Properties predicted by machine learning for possibly hypothetical materials (not calculations):

SnBeRb2Te4 (C2) by ML-HSE06 -> predicted VBM–CBM gap 1.65 eV